Machine-learning estimates, not calculations

| formula | functional | remark | work of separation W_sep [J/m2] |
|---|---|---|---|
| InSe(0001) (P6_3/mmc) with a MoB2(10-11) (R-3m) overlayer | surrogate r2SCAN+rVV10 | this method failed a lab check: work of separation | 1.22 |
| CuAu(001) (P4/mmm) with a Ta(100) (Im-3m) overlayer | surrogate r2SCAN+rVV10 | - | 4.33 |
| NiBr2(0001) (R-3m) with a Zr3Al3C5(0001) (P6_3/mmc) overlayer | surrogate r2SCAN+rVV10 | this method failed a lab check: work of separation | 0.63 |
| Fm-3m Co(110) on R-3c Ga2O3(01-12) | surrogate r2SCAN+rVV10 | this method failed a lab check: work of separation | 1.8 |
| P6422 TaSi2(10-10) on Pm-3m YbIn(110) | surrogate r2SCAN+rVV10 | - | 2.49 |
| B-terminated MgB2(0001)/Co(0001) interface | surrogate r2SCAN+rVV10 | this method has passed no lab check, and failed one on pairs that react | 5.24 |
| Na3OCl(110) (Pm-3m) with a Cu2GeSe3(010) (Cc) overlayer | surrogate r2SCAN+rVV10 | - | 0.83 |
| CaZn2P2(0001) (P-3m1) with a MoTe2(0001) (P6_3/mmc) overlayer | surrogate r2SCAN+rVV10 | - | 0.4 |
| NbN(10-11) (P-6m2) with a TaN(10-10) (P-6m2) overlayer | surrogate r2SCAN+rVV10 | - | 3.87 |
| Pm-3m NdCd(110) on P42/mnm SnO2(110) | surrogate r2SCAN+rVV10 | this method failed a lab check: work of separation | 2.76 |
| Pm-3m ScPd3(110) on P63mc MoN(10-10) | surrogate r2SCAN+rVV10 | - | 3.36 |
| W2C(010) (Pbcn) with a PtTe(0001) (R-3m) overlayer | surrogate r2SCAN+rVV10 | - | 2.21 |
| Cu3Au(111) on PbF2(111) (fluorite structure) | surrogate r2SCAN+rVV10 | this method failed a lab check: a work of adhesion's change between two substrates | 0.78 |
| AlWO4(20-1) (C2/m) with a CuInSe2(101) (I-42d) overlayer | surrogate r2SCAN+rVV10 | - | 0.7 |
| As2Te3(001) (C2/m) with a Pt2Si(101) (I4/mmm) overlayer | surrogate r2SCAN+rVV10 | this method failed a lab check: work of separation | 1.15 |
| HfS2(0001) (P-3m1) with a Ru7B3(0001) (P6_3mc) overlayer | surrogate r2SCAN+rVV10 | this method failed a lab check: work of separation | 1.83 |